Output of a DFT surrogate for real and hypothetical materials

At the ML-r2SCAN+rVV10 with HSE06 band edges level, the FeAl6(001) [Cmcm]/ZnS(111)A [F-43m] contact (remark: this method failed a lab check) shows a Schottky barrier height for electrons of 1.31 eV.
According to ML-r2SCAN, Sr3Ir4Si4 (space group I-43m) has a plasma frequency ωp of 2.24 eV.
According to ML-r2SCAN, SnO2-Ga2O3-In2O3 glass (molar ratio 66.7:21.3:12) (remark: a learned potential made the glass) has a static relative permittivity of 14.1.
At the ML-r2SCAN level, amorphous Ni39Co32Nb11Si18 (remark: a learned potential made the glass; the modulus is about 15% above a fully relaxed glass's) shows a modulus of elasticity in tension of 153 GPa.
According to ML-r2SCAN, Al0.98Ti0.02O1.1N0.27 glass (remark: a learned potential made the glass) has a formation energy of -2.69 eV atom⁻¹.
At the ML-r2SCAN+rVV10 level, Ga4SbAs3(120) surface (space group Pmn21, No. 31) shows a surface energy per unit area of 0.70 J m-2.
At the ML-r2SCAN+rVV10 with HSE06 band edges level, a V_{S} center in aluminum hafnium sulfide Al2HfS5 (space group R3m, No. 160) (in the growth limit that most favours this defect) (remark: further charges may be stable) shows a defect formation energy E^f for a mid-gap Fermi level of 0.67 eV.
At the ML-r2SCAN level, the yttrium rhodium selenide Y6RhSe5 (space group C2/m, No. 12) shows a plasma frequency ωp of 1.85 eV.
According to ML-r2SCAN, Bi0.96Y0.04O0.44N0.71 glass (remark: a learned potential made the glass) has a static relative permittivity of 28.1.
According to ML-r2SCAN+rVV10 with HSE06 band edges, the Sn(100)–olivine-type BeAl2O4(101) interface has a Schottky barrier height for electrons of 4.57 eV.
At the ML-r2SCAN level, BCr3(110) surface (space group Fm-3m, No. 225) shows a *NH3 adsorption energy ΔE from r2SCAN of -1.26 eV.
According to ML-r2SCAN, the scandium titanium nitride ScTi3N (space group Pm-3m, No. 221) has a room-temperature resistivity of 66 μΩ cm.
At the ML-r2SCAN level, RbK3P2O6F2 (space group P-3m1, No. 164) (remark: without LO-TO splitting) shows a top zone-centre optical mode of 1178 cm^-1.
At the ML-HSE06 level, Hf5C3Bi2 (space group I4/mmm) shows an estimated bandgap energy of 0.00 eV.
At the ML-r2SCAN level, a (001) slab of barium vanadium sulfide Ba2VS4 (space group Pnma, No. 62) shows an E_vac − EF of 3.03 eV.
At the ML-r2SCAN level, intermetallic Mn2Re4Al3 (space group P-3m1, No. 164) shows a bulk modulus K of 211 GPa.